{"formula": "amorphous 75.7SiO₂-18.3B₂O₃-5.9WO₃ (mol%)", "xc": "ML-r2SCAN+rVV10", "remark": "a learned potential made the glass", "density [g/cm³]": 2.36}
{"formula": "Pnma MoGe2(101) on P21/c SrBiO3(10-1)", "xc": "ML-r2SCAN+rVV10 with HSE06 band edges", "remark": "this method failed a lab check", "electron barrier [eV]": 0.00}
{"formula": "(031)-oriented Er₃In₃Cu₂Pd₄ surface", "sg": "Amm2", "xc": "ML-r2SCAN meta-GGA", "work function [eV]": 3.90}
{"formula": "lanthanum orthoniobate", "sg": "I4₁md", "case": "H at an interstitial site", "xc": "ML-DD-RSH-CAM", "remark": "further charges may be stable", "transition level above valence band (0/-1) [eV]": 5.00}
{"formula": "indium monophosphide", "sg": "F4̄3m", "case": "H at an interstitial site", "xc": "an ML model of the study of a defect (r2SCAN, against HSE06's band edges)", "remark": "further charges may be stable", "defect's formation energy in mid-gap, under the growth that favours it [eV]": 1.55}
{"formula": "TaMo₂Sn", "sg": "P2₁/m", "xc": "ML-r2SCAN meta-GGA", "shear modulus [GPa]": 89}
{"formula": "film of AuZn on c-BN(001)", "xc": "ML-r2SCAN meta-GGA", "interface energy [J/m²]": 4.63}
{"formula": "RbV₇O₁₆", "sg": "P1", "xc": "ML-r2SCAN meta-GGA", "bulk modulus [GPa]": 54}
{"formula": "Ta₉₄Zr₆ metallic glass (3.399 g/cc)", "xc": "ML-r2SCAN+rVV10", "remark": "a learned potential made the glass", "Young's modulus [GPa]": 289}
{"formula": "FrAgSnTeO6", "sg": "P3m1", "xc": "ML-r2SCAN meta-GGA", "remark": "without LO-TO splitting", "highest zone-center phonon frequency [cm-1]": 708}
{"formula": "La2TiCd2Co8As10", "sg": "P4/mmm", "xc": "ML-r2SCAN meta-GGA", "formation energy [eV/atom]": -0.47}
{"formula": "NiCo in contact with amorphous ZrO₂", "xc": "ML-r2SCAN meta-GGA", "remark": "a learned potential made the glass; this method failed a lab check", "effective work function [eV]": 4.37}
{"formula": "Fr2KAgF6", "sg": "Fm-3m", "xc": "ML-r2SCAN meta-GGA", "formation energy [eV/atom]": -2.34}
{"formula": "La₆Cu₄SnAu₃", "sg": "Cmmm", "xc": "ML-r2SCAN meta-GGA", "predicted band gap [eV]": 0.00}
{"formula": "film of Zr₂Si on Ga₂AsP(001)", "xc": "ML-r2SCAN meta-GGA", "interface energy [J/m²]": 0.09}
{"formula": "CrFe4", "sg": "Fmmm", "case": "(100) surface", "xc": "ML-r2SCAN meta-GGA", "work function [eV]": 3.92}
{"formula": "a-Si₀.₈Ca₀.₂O₀.₅₅₄N₀.₈₃₁", "xc": "ML-r2SCAN+rVV10", "remark": "a learned potential made the glass", "density [g/cm³]": 2.86}
{"formula": "Al₁₅Zn₅Ga₃Pd₂", "sg": "P4̄m2", "xc": "ML-r2SCAN meta-GGA", "plasma frequency [eV]": 5.26}
{"formula": "fcc platinum", "case": "isolated Sb solute atom", "xc": "ML-r2SCAN meta-GGA", "heat of solution from its element [eV]": -0.57}
{"formula": "(110)-oriented Ta₂FeRu surface", "sg": "Fm3̄m", "xc": "ML-r2SCAN meta-GGA", "surface energy [J/m2]": 2.45}
{"formula": "Fr2TlInF6", "sg": "Fm-3m", "case": "neutral F vacancy, F-rich", "xc": "ML-r2SCAN meta-GGA", "formation energy [eV]": 5.19}
{"formula": "K₄(H₂P₂O₇)₂·H₂O", "sg": "C2/c", "case": "Sr atom occupying a K lattice site, Δμ at the growth limit of lowest defect ΔHf", "xc": "ML-r2SCAN with HSE06 band edges", "remark": "further charges may be stable", "formation energy with Fermi level in mid gap [eV]": 0.96}
{"formula": "hexagonal TaB₂(0001) contact to hexagonal LaSeF(0001)", "xc": "ML-r2SCAN+rVV10 with HSE06 band edges", "remark": "this method failed a lab check", "electron barrier [eV]": 0.20}
{"formula": "AgAl₃As₂Se₂", "sg": "P4̄m2", "xc": "ML-r2SCAN meta-GGA", "mean electron effective mass [m_e]": 0.28}